Estimated by a model fitted to DFT

Within surrogate r2SCAN+rVV10, the ZnO(10-10)/cubic ZnS(100) interface is found to have a work of separation of 1.17 J/m².
Within surrogate r2SCAN+rVV10, P4/mmm Sr2Nb5O9(001) on P-6m2 MoP(10-11) is found to have a work of separation of 2.08 J/m².
Within surrogate r2SCAN+rVV10, P63/mmc Re(0001) on I-42d CuInS2(103) (remark: this method failed a lab check: work of separation) is found to have a work of separation of 2.76 J/m².
Within surrogate r2SCAN+rVV10, the IrO2(101)/MgB9N(10-11) interface (remark: this method failed a lab check: work of separation) is found to have a work of separation of 3.37 J/m².